compound, theory, remark, W_sep (unrelaxed) [J/m^2]
Pd3Ti on top of amorphous SiO2, ML-DFT (r2SCAN), a learned potential made the glass, 0.64
largely disordered Be3W on top of amorphous Al2O3, ML-DFT (r2SCAN), a learned potential made the glass, 3.13
V3Zr on amorphous Al2O3, ML-DFT (r2SCAN), a learned potential made the glass, 3.44
Pt3V on top of amorphous Al2O3, ML-DFT (r2SCAN), a learned potential made the glass, 1.60
Re3Os on amorphous HfO2, ML-DFT (r2SCAN), a learned potential made the glass, 2.58
crystalline Pt3HfN4 on amorphous HfSiO4 with 7 O/nm² between them, ML-DFT (r2SCAN), a learned potential made the glass, 2.19
"crystalline Hf3YN4 on top of amorphous Al2O3, interfacial oxygen 4.5 nm⁻²", ML-DFT (r2SCAN), a learned potential made the glass, 4.56
"Nb3Ni on top of amorphous HfSiO4, interfacial oxygen 4.5 nm⁻²", ML-DFT (r2SCAN), a learned potential made the glass, 1.89